# Values estimated by a neural network for known or invented materials

Calculations on amorphous Si44B43Mo13 oxynitride with 78% N with ML-r²SCAN+rVV10 (remark: a learned potential made the glass) yield a Young's modulus of 162 GPa.
Calculations on AgIn<sub>3</sub>Al<sub>4</sub>La<sub>12</sub>Sb<sub>8</sub> (No. 122) with ML-r2SCAN yield a plasma frequency of 1.33 eV.
With ML-r2SCAN, we obtain for the a-SiO<sub>2</sub>/a-HfO<sub>2</sub> heterostructure with a ternary oxide interlayer of 75 cation% Pr and 25 cation% Ce (remark: a learned potential made the glass; this method failed a lab check; the HfO2 is largely crystalline) a threshold shift of -0.557 V.
Calculations on a F vacancy in ZrSrF<sub>6</sub> (No. 67) with ML-r²SCAN with HSE06 band edges (remark: further charges may be stable) yield a transition level above valence band (0/-1) of 8.25 eV.